The (100) surface of cubic Ba3LaV2Mo2O12 (Pn-3m) was studied in ML-r2SCAN, where its work function equals 2.21 eV.

monoclinic Au2AlBi2 (C2/m) was studied in ML-r2SCAN, where its bulk modulus equals 66 GPa.

Within ML-r2SCAN, orthorhombic Sc4Sn3S (Cmmm) is found to have a phonon-limited resistivity at 300 K of 33.6 μΩ cm.

Within ML-r2SCAN, the (12-1) surface of Ba3Sr4CaO8 (P-1) is found to have a surface energy of 0.49 J/m2.

CsRb3Ba16Si20 (Pmmn) was studied in ML-r2SCAN+rVV10, where its predicted band gap equals 0.00 eV.

The (230) surface of MgTb2GeN4 (Pmn21) was studied in ML-r2SCAN+rVV10, where its surface energy equals 1.52 J/m2.

F-43m SiC(110) on Pm-3m LaCd(111) was studied in ML-r2SCAN+rVV10 (remark: this method failed a lab check), where its work of separation equals 2.69 J/m².

Within ML-r2SCAN, a Ba3Hf gate on ZrO2 (remark: a learned potential made the glass) is found to have a unrelaxed work of separation of 3.09 J/m².

Within ML-r2SCAN+rVV10 with HSE06 band edges, Zn(0001) on Nb2O5(100) (B-type pentoxide structure) is found to have an electron barrier of 0.30 eV.

triclinic CoWS4 (P-1) was studied in ML-r2SCAN+rVV10, where its shear modulus equals 19.2 GPa.

The (01-1) surface of C10H8Cl2O4 (P-1) was studied in ML-RPBE, where its adsorption energy of O by RPBE equals 2.25 eV.

the CaMoO4(112) [I41/a]/GeSe(100) [Pnma] interface was studied in ML-r2SCAN+rVV10 (remark: this method failed a lab check), where its work of separation equals 0.32 J/m².

P_H in monoclinic NH4PO2N2H4 (P21/c) was studied in ML-HSE06 (remark: further charges may be stable), where its transition level above valence band (0/-1) equals 5.10 eV.

Within ML-r2SCAN, monoclinic Y3PdGe3 (C2/m) is found to have a predicted band gap of 0.00 eV.

The (010) surface of GaBiO3 (Pma2) was studied in ML-r2SCAN, where its ionization energy equals 5.64 eV.

the LiAlO2(100)–Ta(110) interface was studied in ML-r2SCAN+rVV10 with HSE06 band edges, where its electron barrier equals 1.99 eV.